Estimates for ideal, clean interfaces

Calculations on the HfO2(010) (Pbca)/K2Se(110) (Fm-3m) interface with surrogate r2SCAN+rVV10 yield a W_sep of 0.89 J m⁻².

Calculations on the Tl(10-11) (P6_3/mmc)/Ru(0001) (P6_3/mmc) interface with surrogate r2SCAN+rVV10 yield a W_sep of 2.33 J m⁻².

Calculations on Pnma YAlO3(100) on P-4m2 AlInAs2(100) [zincblende (110)] with surrogate r2SCAN+rVV10 yield a W_sep of 0.95 J m⁻².

With surrogate r2SCAN+rVV10, we obtain for the LiPb(01-12) (R-3m)/TaAs(103) (I4_1md) interface a W_sep of 1.22 J m⁻².

With surrogate r2SCAN+rVV10, we obtain for Pm-3n Nb3Pt(110) on Pnnm CuSe2(010) a W_sep of 3.89 J m⁻².

With surrogate r2SCAN+rVV10, we obtain for the SrPd5(10-10) (P6/mmm)/GaSe(0001) (P-6m2) interface (remark: this method failed a lab check: work of separation) a W_sep of 0.96 J m⁻².

Calculations on the Ru(10-10) (P6_3/mmc)/NbB(111) (Cmcm) interface with surrogate r2SCAN+rVV10 yield a W_sep of 5.5 J m⁻².

With surrogate r2SCAN+rVV10, we obtain for Pm-3m Pd3Sn(111) on Pm-3n Mo3Ga(100) a W_sep of 3.58 J m⁻².

Calculations on the YSi2(103) (I4_1/amd)/TiSb2(101) (I4/mcm) interface with surrogate r2SCAN+rVV10 yield a W_sep of 1.41 J m⁻².

With surrogate r2SCAN+rVV10, we obtain for the Pd4Se(001) (P-42_1c)/CoPt(001) (P4/mmm) interface a W_sep of 3.91 J m⁻².

With surrogate r2SCAN+rVV10, we obtain for Pm-3m TiIr3(110) on Im-3m Cr(100) a W_sep of 5.05 J m⁻².

With surrogate r2SCAN+rVV10, we obtain for Fd-3m ZnFe2O4(100) on Fm-3m LiF(100) a W_sep of 0.39 J m⁻².

Calculations on the Mo5Ge3(110) (I4/mcm)/ZrOS(110) (P2_13) interface with surrogate r2SCAN+rVV10 (remark: this method failed a lab check: work of separation) yield a W_sep of 1.63 J m⁻².

Calculations on the TaSi2(0001) (P6_422)/ZrRh3(111) (Pm-3m) interface with surrogate r2SCAN+rVV10 yield a W_sep of 5.16 J m⁻².

Calculations on P63/mmc Be(0001) on P-3m1 Ba5Ta4O15(0001) with surrogate r2SCAN+rVV10 (remark: this method failed a lab check: work of separation) yield a W_sep of 0.45 J m⁻².

With surrogate r2SCAN+rVV10, we obtain for the Al(111) (Fm-3m)/Pd(100) (Fm-3m) interface a W_sep of 4.75 J m⁻².

Calculations on the Cr3Si(111) (Pm-3n)/Cu3Sn(021) (Pmmn) interface with surrogate r2SCAN+rVV10 yield a W_sep of 3.44 J m⁻².

With surrogate r2SCAN+rVV10, we obtain for the HfSi2(001) (Cmcm)/PbCl2(001) (Pnma) interface (remark: this method failed a lab check: work of separation) a W_sep of 0.92 J m⁻².

Calculations on the VTc(110) (Pm-3m)/LaGa2(10-12) (P6/mmm) interface with surrogate r2SCAN+rVV10 yield a W_sep of 3.2 J m⁻².

Calculations on the ThP(100) (Fm-3m)/TiTc(100) (Pm-3m) interface with surrogate r2SCAN+rVV10 yield a W_sep of 3.32 J m⁻².

Calculations on the SrO(100) (Fm-3m)/C(110) (Fd-3m) interface with surrogate r2SCAN+rVV10 yield a W_sep of 0.61 J m⁻².

With surrogate r2SCAN+rVV10, we obtain for the SrSiO3(11-1) (C2/c)/GaGeTe(0001) (R-3m) interface a W_sep of 0.25 J m⁻².

Calculations on Fm-3m Co2FeAl(100) on P63/mmc MoS2(0001) with surrogate r2SCAN+rVV10 (remark: this method failed a lab check: work of separation) yield a W_sep of 2 J m⁻².

Calculations on the LaH2(110) (Fm-3m)/Ta3Al2C(110) (P4_132) interface with surrogate r2SCAN+rVV10 yield a W_sep of 1.97 J m⁻².

Calculations on the Bi(0001) (R-3m)/Mg4Ta2O9(0001) (P-3c1) interface with surrogate r2SCAN+rVV10 (remark: this method failed a lab check: work of separation) yield a W_sep of 0.42 J m⁻².

Calculations on the SrNbO3(010) (Pnma)/CoB(210) (Pnma) interface with surrogate r2SCAN+rVV10 yield a W_sep of 2.8 J m⁻².

Calculations on I4/m Ti5Se4(100) on P6/mmm YB2(11-20) with surrogate r2SCAN+rVV10 yield a W_sep of 1.19 J m⁻².

With surrogate r2SCAN+rVV10, we obtain for Pm-3n V3Ge(111) on Pm-3n V3Sb(111) a W_sep of 5.14 J m⁻².

Calculations on the Nb5N6(0001) (P6_3/mcm)/Bi(0001) (R-3m) interface with surrogate r2SCAN+rVV10 yield a W_sep of 1.52 J m⁻².

Calculations on the ZrGe(010) (Pnma)/Bi2GeO5(100) (Cmc2_1) interface with surrogate r2SCAN+rVV10 (remark: this method failed a lab check: work of separation) yield a W_sep of 2.59 J m⁻².

With surrogate r2SCAN+rVV10, we obtain for the TiRe(110) (Pm-3m)/Cu2HgSiTe4(110) (I-42m) interface (remark: this method failed a lab check: work of separation) a W_sep of 2.37 J m⁻².

With surrogate r2SCAN+rVV10, we obtain for the ZnO(11-20) (P6_3mc)/Cs2HgO2(110) (I4/mmm) interface a W_sep of 0.7 J m⁻².